Estimates for ideal, clean interfaces

P63/mmc C(0001) on Im-3m Mo(110)
functional: surrogate r2SCAN+rVV10
work of separation: 1.4 J/m²

orthorhombic YGe3 (010)/cubic aluminum phosphide (100)
functional: surrogate r2SCAN+rVV10
remark: this method failed a lab check: work of separation
work of separation: 2.48 J/m²

hexagonal calcium monophosphide (10-10)/cubic magnesium selenide (100)
functional: surrogate r2SCAN+rVV10
work of separation: 0.98 J/m²

body-centered cubic potassium (100)/hexagonal yttrium disilicide (10-11)
functional: surrogate r2SCAN+rVV10
work of separation: 0.73 J/m²